# Surrogate-model predictions for known or invented materials (not calculations)

With ML-HSE06 + SOC, we obtain for the AlSb/MgSeTe (Te fraction 0.3125) interface on GaSb(001) (remark: this method failed a lab check) a barrier height for holes going from AlSb to MgSe<sub>0.6875</sub>Te<sub>0.3125</sub> of 1.61 eV.
Calculations on the CdSSe (Se fraction 0.5)/Zn<sub>0.875</sub>Cd<sub>0.125</sub>S<sub>0.5</sub>Te<sub>0.5</sub> interface on GaSb(001) with ML-HSE06 + SOC (remark: this method failed a lab check) yield a barrier height for holes going from CdS<sub>0.5</sub>Se<sub>0.5</sub> to Zn<sub>0.875</sub>Cd<sub>0.125</sub>S<sub>0.5</sub>Te<sub>0.5</sub> of -0.70 eV.
With ML-HSE06 + SOC, we obtain for the ZnMgTe (Zn fraction 0.3125)/CdMgTe (Cd fraction 0.4375) interface on Hg<sub>0.625</sub>Zn<sub>0.375</sub>Te(001) (remark: this method failed a lab check) a barrier height for holes going from Zn<sub>0.3125</sub>Mg<sub>0.6875</sub>Te to Cd<sub>0.4375</sub>Mg<sub>0.5625</sub>Te of -0.13 eV.
Calculations on the InAlP (In fraction 0.875)/InAsP (P fraction 0.4375) interface on In<sub>0.25</sub>Ga<sub>0.75</sub>As(001) with ML-HSE06 + SOC (remark: this method failed a lab check) yield a barrier height for holes going from In<sub>0.875</sub>Al<sub>0.125</sub>P to InAs<sub>0.5625</sub>P<sub>0.4375</sub> of -0.48 eV.
With ML-HSE06 + SOC, we obtain for the Zn<sub>0.75</sub>Cd<sub>0.25</sub>Se<sub>0.25</sub>Te<sub>0.75</sub>/In<sub>0.4375</sub>Al<sub>0.5625</sub>As<sub>0.4375</sub>Sb<sub>0.5625</sub> interface on InAs(001) (remark: this method failed a lab check) a barrier height for holes going from Zn<sub>0.75</sub>Cd<sub>0.25</sub>Se<sub>0.25</sub>Te<sub>0.75</sub> to In<sub>0.4375</sub>Al<sub>0.5625</sub>As<sub>0.4375</sub>Sb<sub>0.5625</sub> of -0.39 eV.
Calculations on In0.0625Ga0.9375N/GaN on Al0.3125Ga0.6875N(10−10) with ML-HSE06 + SOC (remark: this method failed a lab check) yield a barrier height for holes going from In<sub>0.0625</sub>Ga<sub>0.9375</sub>N to GaN of 0.09 eV.
With ML-HSE06 + SOC, we obtain for In0.75Al0.25As/InAs0.8125Sb0.1875 on In0.75Al0.25As(001) (remark: this method failed a lab check) a barrier height for holes going from In<sub>0.75</sub>Al<sub>0.25</sub>As to InAs<sub>0.8125</sub>Sb<sub>0.1875</sub> of -0.44 eV.
With ML-HSE06 + SOC, we obtain for the InGaAs (In fraction 0.4375)/Al<sub>0.9375</sub>Ga<sub>0.0625</sub>As<sub>0.5</sub>P<sub>0.5</sub> interface on GaAs(001) (remark: this method failed a lab check) a barrier height for holes going from In<sub>0.4375</sub>Ga<sub>0.5625</sub>As to Al<sub>0.9375</sub>Ga<sub>0.0625</sub>As<sub>0.5</sub>P<sub>0.5</sub> of 0.86 eV.
With ML-HSE06 + SOC, we obtain for the ZnCdSe (Zn fraction 0.25)/MgSeTe (Te fraction 0.125) interface on InP(001) (remark: this method failed a lab check) a barrier height for holes going from Zn<sub>0.25</sub>Cd<sub>0.75</sub>Se to MgSe<sub>0.875</sub>Te<sub>0.125</sub> of 0.42 eV.
With ML-HSE06 + SOC, we obtain for the InGaAs (In fraction 0.5)/InGaAs (In fraction 0.25) interface on GaAs<sub>0.5625</sub>P<sub>0.4375</sub>(001) (remark: this method failed a lab check) a barrier height for holes going from In<sub>0.5</sub>Ga<sub>0.5</sub>As to In<sub>0.25</sub>Ga<sub>0.75</sub>As of 0.08 eV.
With ML-HSE06 + SOC, we obtain for the In<sub>0.6875</sub>Ga<sub>0.3125</sub>As<sub>0.5</sub>P<sub>0.5</sub>/In<sub>0.375</sub>Al<sub>0.5625</sub>Ga<sub>0.0625</sub>As<sub>0.9375</sub>P<sub>0.0625</sub> interface on Al<sub>0.25</sub>Ga<sub>0.75</sub>Sb(001) (remark: this method failed a lab check) a barrier height for holes going from In<sub>0.6875</sub>Ga<sub>0.3125</sub>As<sub>0.5</sub>P<sub>0.5</sub> to In<sub>0.375</sub>Al<sub>0.5625</sub>Ga<sub>0.0625</sub>As<sub>0.9375</sub>P<sub>0.0625</sub> of 0.08 eV.
With ML-HSE06 + SOC, we obtain for the InP/In<sub>0.875</sub>Al<sub>0.0625</sub>Ga<sub>0.0625</sub>As interface on AlP(001) (remark: this method failed a lab check) a barrier height for holes going from InP to In<sub>0.875</sub>Al<sub>0.0625</sub>Ga<sub>0.0625</sub>As of -0.58 eV.